Compound, Space group, Functional, Result
GaInMgS3Se, #1, ML-r2SCAN+rVV10 shifted to the HSE06 gap, long-wavelength refractive index 2.28
Au2Ca7CsO, #63, ML-r2SCAN, total DOS at the Fermi energy 0.69 per eV per atom
Cr3Se10Te2Zr3, #148, ML-r2SCAN, single-crystal elastic constant C33 38 GPa
Rh3ScSi2, #74, ML-r2SCAN, reflectivity at 550 nm 51.8 %
Mg12Nb3NiRh19Ti5, #35, ML-r2SCAN, mass per unit volume 7.89 g/cm³
BaO3Zn2, #71, ML-r2SCAN, phonon free energy F_ph(100 K) 44.1 meV/atom
Au2Cu7Pt2Ta12V9, #146, ML-r2SCAN, interband part of Im ε(ω) at a photon energy of 1 eV 52.8
I41/amd ScVO4(101) on P21/c ZrO2(111), -, ML-r2SCAN+rVV10 with HSE06 band edges, conduction band offset of ScVO4 with respect to ZrO2 -1.29 eV